Machine-learning estimates, not calculations

orthorhombic Pt₂Ge₃(100) with a NaCl-type ThGe(100) overlayer by ML-predicted r2SCAN+rVV10 -> separation work 2.49 J m-2
I-42d CdSnP2(101) on P3121 Te(10-10) by ML-predicted r2SCAN+rVV10 -> separation work 0.57 J m-2
rhombohedral Sr₂NBr(101̄4) with an α-MoGe₂(001) overlayer by ML-predicted r2SCAN+rVV10 (remark: this method failed a lab check: work of separation) -> separation work 1.12 J m-2
cubic RbMnF₃(100) with a cubic PbSe(100) overlayer by ML-predicted r2SCAN+rVV10 -> separation work 0.75 J m-2